Approximate values from a learned model for known or invented materials (not simulated directly)

ML-r2SCAN run on AuIn4Rh2 (space group R-3m) finished: DOS at the Fermi level = 0.443 per eV per atom
ML-r2SCAN run on Ga4NiPd7 (space group P-3m1) finished: DOS at the Fermi level = 0.401 per eV per atom
ML-r2SCAN run on B8Co2LiU (space group Pmc21) finished: DOS at the Fermi level = 0.278 per eV per atom
ML-r2SCAN run on CuIrZr4 (space group Cmmm) finished: DOS at the Fermi level = 0.486 per eV per atom
ML-r2SCAN run on Pd6ScTe8 (space group I41/a) finished: DOS at the Fermi level = 0.490 per eV per atom
ML-r2SCAN run on BaGe2NiRh (space group I-4m2) finished: DOS at the Fermi level = 0.560 per eV per atom
ML-r2SCAN run on Ba2GeNi2 (space group C2/c) finished: DOS at the Fermi level = 0.695 per eV per atom
ML-r2SCAN run on Ni2Pt6Ge (space group C2/m) finished: DOS at the Fermi level = 0.72 per eV per atom
ML-r2SCAN run on CrRu6Si5 (space group Cmmm) finished: DOS at the Fermi level = 0.223 per eV per atom
ML-r2SCAN run on CuLa2Mg16 (space group R3m) finished: DOS at the Fermi level = 0.467 per eV per atom
ML-r2SCAN run on La2CoRhAu3 (space group P4/mmm) finished: DOS at the Fermi level = 0.370 per eV per atom
ML-r2SCAN run on InPd14Zn (space group P63mc) finished: DOS at the Fermi level = 1.20 per eV per atom
ML-r2SCAN run on CaAuRhP2 (space group I-4m2) finished: DOS at the Fermi level = 0.434 per eV per atom
ML-r2SCAN run on Au2GeSr (space group Pnma) finished: DOS at the Fermi level = 0.329 per eV per atom
ML-r2SCAN run on AgBaGa2Mg (space group Imm2) finished: DOS at the Fermi level = 0.456 per eV per atom
ML-r2SCAN run on ordered SrGe0.25Si0.75 (space group Pmm2) finished: DOS at the Fermi level = 0.301 per eV per atom